Values estimated by a neural network

When Zn5Sn3VN9 (P21) is calculated with ML-r2SCAN, the electronic part of the relative permittivity at the r²SCAN level is 7.3.